# Values estimated by a neural network for known or invented materials (not calculations)

Within ML-r2SCAN+rVV10 with HSE06 band edges, P4/nmm ZrSiS(001) on P-43m Cu3VSe4(100) (remark: this method failed a lab check) is found to have an n-type SBH of 1.08 eV.
Within ML-r2SCAN+rVV10 with HSE06 band edges, P6/mmm BaAg5(0001) on I4mm BaSrTi2O6(100) [perovskite (110)] (remark: this method failed a lab check) is found to have an n-type SBH of 0.06 eV.
MoP(10$\bar{1}$0) (P$\bar{6}$m2) on top of La$_2$O$_2$Te(101) (I4/mmm) was studied in ML-r2SCAN+rVV10 with HSE06 band edges (remark: this method failed a lab check), where its n-type SBH equals 2.71 eV.
Within ML-r2SCAN+rVV10 with HSE06 band edges, Pt(100) (Fm$\bar{3}$m) on top of As$_2$Te$_3$(100) (C2/m) (remark: this method failed a lab check) is found to have an n-type SBH of 0.33 eV.
Within ML-r2SCAN+rVV10 with HSE06 band edges, NiGe(101) (Pnma) on top of Pb$_2$O$_3$(100) (P2$_1$/c) (remark: this method failed a lab check) is found to have an n-type SBH of 0.44 eV.
Within ML-r2SCAN+rVV10 with HSE06 band edges, Pt$_2$Si$_3$(0001) (P6$_3$/mmc) on top of CsPbCl$_3$(100) (Pm$\bar{3}$m) (remark: this method failed a lab check) is found to have an n-type SBH of 0.88 eV.
P6/mmm ScB2(10-11) on P-3m1 Ge2Sb2Te5(0001) was studied in ML-r2SCAN+rVV10 with HSE06 band edges (remark: this method failed a lab check), where its n-type SBH equals -0.06 eV.
Ta$_2$C(01$\bar{1}$1) (P$\bar{3}$m1) on top of LaAlO$_3$(01$\bar{1}$2) (R$\bar{3}$c), lattice match 3 was studied in ML-r2SCAN+rVV10 with HSE06 band edges (remark: this method failed a lab check), where its n-type SBH equals 1.96 eV.